Rough figures, taken from calculations and perturbed at random

Task: estimate the approximate HSE06 result for C on the O site paired with a O vacancy [0] in MgO (Fm-3m) (rock-salt, unpaired electrons: 2) (remark: If the spin changes on the way, to 0 unpaired electrons, the barrier in r2SCAN could be as low as 3.45 eV; If the spin changes on the way, to 0 unpaired electrons, the barrier in HSE06 could be as low as 3.22 eV).
Answer: activation energy for migration (in all three dimensions) 4.29 eV

Q: What does approximate HSE06 give for the P-on-Si substitution and the Y_Hf substitutional defect side by side in HfSiO4 (I41/amd)?
A: The binding energy for P_Si(+1) + Y_Hf(0) → P_Si–Y_Hf(+1) is 0.31 eV.

Task: estimate the approximate HSE06 result for one B atom in place of a host Al atom adjacent to the H interstitial in wurtzite AlN.
Answer: binding energy when E_F lies at mid-gap 1.16 eV

Q: What does approximate HSE06 give for the Ge vacancy with the Ge monovacancy as its nearest neighbour in zinc-blende SiGe (an ordered alloy) (remark: v_Ge–v_Ge(-1) can rearrange into a lower defect; v_Ge–v_Ge(-2) can rearrange into a lower defect; a lower state of v_Ge–v_Ge(-2) may be missing)?
A: The transition level below conduction band (-1/-2) is 0.48 eV.

Q: What does approximate HSE06 give for a missing O atom beside a Ca_Zr substitution in monoclinic ZrO2 (remark: the host may rearrange around Ca_Zr–v_O(+2); a lower state of Ca_Zr–v_O(+2) may be missing; the host may rearrange around Ca_Zr(0))?
A: The Fermi-level-dependent binding energy at the host's own trapped hole's level is 0.78 eV.

Task: estimate the approximate HSE06 result for Te on the As sublattice in the first coordination shell of the Si-on-As substitution in zinc-blende GaAs.
Answer: complex binding energy for total charge 0 0.66 eV

Task: estimate the approximate HSE06 result for the 1NN complex of substitutional Ge on the Si site with a single Al atom replacing Si in 4H-SiC.
Answer: energy gain upon Al_Si(-1) + Ge_Si(0) → Al_Si–Ge_Si(-1) 0.12 eV

Task: estimate the approximate r2SCAN result for interstitial arsenic diffusion in GeO2 (P3121) (α-quartz, charge -1).
Answer: migration barrier (at least along [0 0 1]) 1.71 eV

Task: estimate the approximate HSE06 result for the Mg_C substitutional defect next to one P atom in place of a host C atom in diamond.
Answer: depth of the 0/-1 level below the CBM 2.1 eV

Q: What does approximate r2SCAN give for N_P–V_P pair in the +1 charge state in zinc-blende GaP (remark: At the lowest form or the saddle a carrier is only weakly bound, and spreads over much of the supercell)?
A: The kinetic barrier to long-range diffusion (in all three dimensions) is 2.57 eV.

Task: estimate the approximate HSE06 result for Ge on Si's site next to interstitial N in diamond cubic Si (Fd-3m).
Answer: pair binding energy (Ge_Si(0) + N_i(+1) → Ge_Si–N_i(+1)) 0.25 eV

Q: What does approximate HSE06 give for a complex of substitutional carbon on the oxygen sublattice and calcium in place of one aluminum atom in alpha-Al2O3 (remark: C_O–Ca_Al(+5) may not be converged; C_O(+6) may not be converged)?
A: The pair binding energy for a Fermi level at the valence band's top is 3.31 eV.